# ML estimates

Q: What does ML-r2SCAN meta-GGA give for Ba at infinite dilution in fcc copper?
A: The ΔH_sol (elemental solute reference) is 4.31 eV.